Provenance: each value below was estimated by a machine-learned model emulating the named method, and none was calculated or measured. Some random noise has been added.

Q: What is the ML-estimated HSE06 total binding energy (neutral cluster relative to all its separate neutral parts, positive if bound) for the SiNV complex in germanium? A: 1.50 eV.
Based on ML-estimated HSE06, the binding energy (cost of moving the two defects far apart, all species neutral) for a defect pair in SiGe (F-43m) with a single O interstitial next to S occupying one Si site is estimated at 1.2 eV.
In the case of a single Cu interstitial and one In atom in place of a host Ge atom on neighbouring sites in SiGe (F-43m), the pairing energy (isolated neutral defects minus neutral pair, positive if bound) from ML-estimated HSE06 is 1.4 eV.
Question: For an interface between Zr3Cu4Si2 and Si(110) containing the Pt_i defect (remark: an idealized interface), what is the dopant segregation energy (positive if the dopant prefers the semiconductor interior to every interface site) in ML-estimated r2SCAN? Answer: -2.7 eV.
The association energy (energy released on pairing, with all species neutral) that ML-estimated HSE06 assigns to F substituting for Ge directly beside the H_Si substitutional defect in SiGe, ordered as zinc blende (the real alloy is random) is about 2.1 eV.
Our ML-estimated r2SCAN+rVV10 estimate of the impurity-modified work of separation for an overlayer of Sc(0001) on MgAl2O4(001) (spinel structure) with Cl at a coverage of 1/3 ML at the buried interface (remark: this method failed a lab check: a work of adhesion's change between two substrates) is about 0.8 J/m².
Evaluating the association energy (energy released on pairing, with all species neutral) for the first-neighbour pair formed by a single W atom replacing Ge and the F-on-Ge substitution in SiGe with ML-estimated HSE06 gives about 1.3 eV.
With the ML-estimated r2SCAN+rVV10 functional, the work of separation (relaxed, with the impurity staying on whichever surface gives the lower energy) for the Bi(0001)/CuAl2-type Ta2Si(101) interface with 2.00 ML of B (remark: this method has passed no lab check, and failed one on pairs that react) works out to about 0.7 J/m².
Note on Ru at a site normally held by Ge and N substituting for Ge on neighbouring sites in SiGe (F-43m): neutral-pair binding energy (positive when the pair is more stable than its separate neutral parts) with ML-estimated HSE06 is about 1.0 eV.
If you need the bulk-to-interface transfer energy (dopant energy at the best interface site minus that in the semiconductor) for the Ti_i defect at the interface that Si(111) forms with Er (remark: an idealized interface), ML-estimated r2SCAN gives -0.6 eV.
Entry for Nb(110) deposited over B impurities at 1.3e15 cm⁻² on rock salt-type MgO(001) (remark: this method failed a lab check: a work of adhesion's change between two substrates): ML-estimated r2SCAN+rVV10 work of separation (relaxed separated slabs minus the joined interface, per unit area, with the impurity on its preferred side) = 0.7 J/m2.
The ML-estimated HSE06 prediction for the neutral-state binding energy of an interstitial Al atom immediately neighbouring substitutional Pd on the Zn site in ZnTe is 2.9 eV.
The table lists the ML-estimated r2SCAN segregation energy per atom (most stable interface position minus a position inside the semiconductor) for one Al atom in place of a host Si atom at the buried interface of amorphous ErLaO3-covered Si(001) (remark: an idealized interface; a learned potential made the glass) as about -0.7 eV.
